{"formula": "Zr₂Ni₂Hf₂InAl", "sg": "#115", "xc": "ML-r2SCAN", "spectral width of the indefinite-permittivity range [eV]": 0.000}
{"formula": "BaZr₂Ru₃", "sg": "#123", "xc": "ML-r2SCAN", "spectral width of the indefinite-permittivity range [eV]": 0.000}
{"formula": "Gd8SiNi2GeRh4", "sg": "Cmmm", "xc": "ML-r2SCAN", "spectral width of the indefinite-permittivity range [eV]": 0.000}
{"formula": "Mn₆Ag₁₀BiTe₆As", "sg": "#71", "xc": "ML-r2SCAN", "spectral width of the indefinite-permittivity range [eV]": 0.000}
{"formula": "Zn4Pd3", "sg": "Immm", "xc": "ML-r2SCAN", "spectral width of the indefinite-permittivity range [eV]": 0.000}
{"formula": "Ru₃Ag₂Ga", "sg": "#138", "xc": "ML-r2SCAN", "spectral width of the indefinite-permittivity range [eV]": 0.000}
{"formula": "OsPdAg2", "sg": "P4/mmm", "xc": "ML-r2SCAN", "spectral width of the indefinite-permittivity range [eV]": 0.000}
{"formula": "Sr₂Ir₄AuGe₃", "sg": "#2", "xc": "ML-r2SCAN", "spectral width of the indefinite-permittivity range [eV]": 0.000}
{"formula": "PtCoCuAl", "sg": "#119", "xc": "ML-r2SCAN", "spectral width of the indefinite-permittivity range [eV]": 0.000}
{"formula": "Sr10Ca5Zn3Pt6", "sg": "Cm", "xc": "ML-r2SCAN", "spectral width of the indefinite-permittivity range [eV]": 0.000}
{"formula": "ScMnC", "sg": "#59", "xc": "ML-r2SCAN", "spectral width of the indefinite-permittivity range [eV]": 0.000}
{"formula": "TaWTe4", "sg": "Pmn21", "xc": "ML-r2SCAN", "spectral width of the indefinite-permittivity range [eV]": 0.001}